- Bi24O33(AsO4)2 [P222]: ML-DFT-r2SCAN Debye temperature 242 K
- La8MgZn2 [No. 12]: ML-DFT-r2SCAN imaginary part of the interband dielectric function at 1 eV 50.8